Machine-learning estimates, not calculations

compound  theory  remark  work of separation [J/m²]
Fm-3m PbSe(100)/P-3m1 Mg3Sb2(10-11) interface  ML-r²SCAN+rVV10  -  0.7
R-3m NaInS2(10-14)/Pbam PbZrO3(100) interface  ML-r²SCAN+rVV10  -  0.7
Cm InGa3N4(010) [wurtzite (11-20)] on P63/mmc MgMoN2(10-10)  ML-r²SCAN+rVV10  -  1.5
I4/m Nb5Se4(110)/P21/c LaVO4(010) interface  ML-r²SCAN+rVV10  this method failed a lab check: work of separation  1
P63/mmc WSe2(0001)/Fm-3m GeTe(111) interface  ML-r²SCAN+rVV10  -  0.3
Li(110) on top of ScPO4(100)  ML-r²SCAN+rVV10  this method failed a lab check: a work of adhesion's change between two substrates  1.1
P42/mnm TaO2(101) on P63mc MoN(11-20)  ML-r²SCAN+rVV10  -  3.6
R-3m KPrS2(0001)/P63/mmc WSe2(0001) interface  ML-r²SCAN+rVV10  -  0.3
Pnma LaYO3(100)/Fm-3m RbH(110) interface  ML-r²SCAN+rVV10  -  0.8
R-3c Zr3O(0001)/P6/mmm TiB2(0001) interface  ML-r²SCAN+rVV10  -  6.8
Im-3m Nb(110)/Pm-3m NdCd(111) interface  ML-r²SCAN+rVV10  -  2.7
Fd-3m ZrW2(100)/I41/a SrZnF4(001) interface  ML-r²SCAN+rVV10  this method failed a lab check: work of separation  1.9
R-3m MgB9N(0001)/P63/mmc WSe2(0001) interface  ML-r²SCAN+rVV10  -  0.4
I-4 Cu2ZnGeTe4(100) on P63/mmc InGaO3(11-20)  ML-r²SCAN+rVV10  -  0.6
Pm-3m Ti3AlC(100)/Fm-3m NdS(100) interface  ML-r²SCAN+rVV10  -  2.3
Pm-3m ScPd3(111)/Fm-3m Rb2O(111) interface  ML-r²SCAN+rVV10  this method failed a lab check: work of separation  0.6
I-42d CdGeAs2(100) on P63/mmc LiO(0001)  ML-r²SCAN+rVV10  -  0.7
P63/mmc Ru(0001)/P6/mmm ScB2(11-20) interface  ML-r²SCAN+rVV10  -  4.6
C2/m Sr2Ru3O10(10-1)/Pm-3m BaNbO3(100) interface  ML-r²SCAN+rVV10  -  3.5
C2/c Li3TaO4(001) on Pmmm KAuO2(010)  ML-r²SCAN+rVV10  -  0.3
Pm-3m Ti3InN(100)/R-3m Pt3Te4(0001) interface  ML-r²SCAN+rVV10  -  1.7
I4/mcm Hf2Si(101) on Fm-3m Pt(111)  ML-r²SCAN+rVV10  -  5.6
Im-3m Nb(100) on P21/m TaS3(10-2)  ML-r²SCAN+rVV10  -  3.4
Fm-3m Au(100)/P4/nmm TmOI(001) interface  ML-r²SCAN+rVV10  this method failed a lab check: work of separation  0.5